Pm-3m LaPb3(111) on I4122 CdAs2(100) was studied in ML-r2SCAN+rVV10 with HSE06 band edges (remark: this method failed a lab check), where its barrier height Φ_Bp equals 0.75 eV.